Estimates, from a fitted model

For each compound: ML-estimated fundamental gap [eV]; ML-estimated mean atomic volume [Å³]; ML-estimated T_m [K]
Pb₀.₉₇Co₀.₀₃Se = 0.27 28.5 1299
CsAsS2O8 = 5.5 16.06 719
Cl₂K₅N = 1.6 31.2 793
K₂BeC₄S₈ = 3.4 22.1 587
Zn₅Bi₁₄O₂₆ = 2.5 15.53 1174
ZnH6C4SP = 3.7 11.89 485
Ba₄Fe₆O₁₂Te = 1.4 15.65 1598
(NH₄)₂PdF₆ = 3.6 8.89 432